Estimated by a model fitted to DFT

Within ML-predicted HSE06, Ti on Ga's site next to interstitial Be in In0.5Ga0.5As, with In and Ga in alternate (001) planes (the real alloy is mostly random) is found to have a binding energy (positive if they attract) (between neutral defects) of -0.1 eV.
As on N's site next to interstitial Cl in wurtzite GaN was studied in surrogate HSE06 (remark: shallow levels aren't counted), where its E(+2/+1) − E_VBM equals 0.19 eV.